# Approximate values from a learned model for known or invented materials (not first-principles results)

Within ML-DFT (r2SCAN), LaMg2Ti6Co8Pd5 in P4/nmm is found to have a heat of formation of -0.46 eV atom⁻¹.

Within ML-DFT (r2SCAN), Ir2B3 in C2/m is found to have a heat of formation of -0.13 eV atom⁻¹.

In2CrN4 in P21/c was studied in ML-DFT (r2SCAN), where its heat of formation equals -0.09 eV atom⁻¹.

Within ML-DFT (r2SCAN), SrRhGe3 in I4mm is found to have a heat of formation of -0.60 eV atom⁻¹.

Hf8Ti3Ta5Al12 in P6mm was studied in ML-DFT (r2SCAN), where its heat of formation equals -0.44 eV atom⁻¹.

Within ML-r2SCAN+U, NiWO(PO4)2 in Pnma is found to have a heat of formation of -2.18 eV atom⁻¹.

Ir13Co3 in P4/mmm was studied in ML-DFT (r2SCAN), where its heat of formation equals 0.03 eV atom⁻¹.

Rh3In in Pca21 was studied in ML-DFT (r2SCAN), where its heat of formation equals -0.20 eV atom⁻¹.